Machine-learning estimates, not calculations

ML-r²SCAN+rVV10 predicts that Cr (110) deposited on matlockite-type BiOCl (001) (remark: this method failed a lab check: a work of adhesion's change between two substrates) has an ideal work of separation of 1.2 J m-2. ML-r²SCAN+rVV10 predicts that Fd-3m CoAl2O4 (100) covered by Pm-3m YPt3 (110) (remark: this method failed a lab check: work of separation) has an ideal work of separation of 2.5 J m-2. ML-r²SCAN+rVV10 gives Pm-3m VIr3 (110) covered by P63/mmc NiSb (10-10) an ideal work of separation of 2.9 J m-2. ML-r²SCAN+rVV10 gives Fm-3m TaN (100) covered by P4/mmm MnAl (001) an ideal work of separation of 3.1 J m-2. ML-r²SCAN+rVV10 gives P21/m HfS3 (001) covered by Fm-3m Al (111) (remark: this method failed a lab check: work of separation) an ideal work of separation of 0.7 J m-2. ML-r²SCAN+rVV10 gives R-3m RbPrSe2 (10-14) covered by Fd-3m MgCu2 (111) (remark: this method failed a lab check: work of separation) an ideal work of separation of 1 J m-2. ML-r²SCAN+rVV10 gives P42/nmc HgI2 (001) covered by Fd-3m YNi2 (100) (remark: this method failed a lab check: work of separation) an ideal work of separation of 2.1 J m-2. ML-r²SCAN+rVV10 predicts that Cmcm Nb2B3(010) on Cmcm TaB(001) has an ideal work of separation of 4.8 J m-2. ML-r²SCAN+rVV10 predicts that P6/mmm CoSn (0001) covered by Pbam Ti9Se2 (010) has an ideal work of separation of 3.1 J m-2. ML-r²SCAN+rVV10 predicts that Cmcm TaB(111) on Pm-3m Ba3SnO(100) has an ideal work of separation of 1.7 J m-2. ML-r²SCAN+rVV10 predicts that Cmcm SrSn (111) covered by I4/mmm Pa (110) has an ideal work of separation of 1.8 J m-2. ML-r²SCAN+rVV10 predicts that Pnnm RuSb2(010) on F-43m CdSe(110) has an ideal work of separation of 0.9 J m-2. ML-r²SCAN+rVV10 predicts that Pnma CaZrO3 (100) covered by P42/mnm SnO2 (100) has an ideal work of separation of 2.1 J m-2. ML-r²SCAN+rVV10 predicts that Im-3m Na(100) on I-42d CuAlTe2(001) (remark: this method failed a lab check: work of separation) has an ideal work of separation of 1.3 J m-2. ML-r²SCAN+rVV10 gives I41/amd Sn (110) covered by P6/mmm NbAu2 (11-20) an ideal work of separation of 2.3 J m-2. ML-r²SCAN+rVV10 predicts that Ni (001) deposited on C40-type NbSi2 (11−21) (remark: this method has passed no lab check, and failed one on pairs that react) has an ideal work of separation of 4.6 J m-2. ML-r²SCAN+rVV10 gives Fm-3m MgSe (100) covered by P-62m TaN (11-20) (remark: this method failed a lab check: work of separation) an ideal work of separation of 0.5 J m-2. ML-r²SCAN+rVV10 gives P-3m1 Ni2In3 (01-11) covered by Fd-3m LiGa (100) an ideal work of separation of 1.9 J m-2. ML-r²SCAN+rVV10 predicts that Cmcm YGe3 (001) covered by P4/mmm NbIr (100) has an ideal work of separation of 3.7 J m-2. ML-r²SCAN+rVV10 gives Pm-3m LaMg (100) covered by Cmcm LaRh (111) an ideal work of separation of 2 J m-2. ML-r²SCAN+rVV10 gives P-3m1 MgO2H2(0001) on C2/m Y2Si2O7(010) an ideal work of separation of 1.3 J m-2. ML-r²SCAN+rVV10 predicts that Ca (111) deposited on molybdenum disilicide-type MoSi2 (101) (remark: this method has passed no lab check, and failed one on pairs that react) has an ideal work of separation of 2.3 J m-2. ML-r²SCAN+rVV10 predicts that P42/nmc HfO2 (100) covered by Pm-3m Na3OCl (110) has an ideal work of separation of 1.6 J m-2. ML-r²SCAN+rVV10 gives P21 HfZrO4 (001) [ferroelectric hafnia (100)] covered by P-3m1 Ti2O (0001) (remark: this method failed a lab check: work of separation) an ideal work of separation of 3.6 J m-2.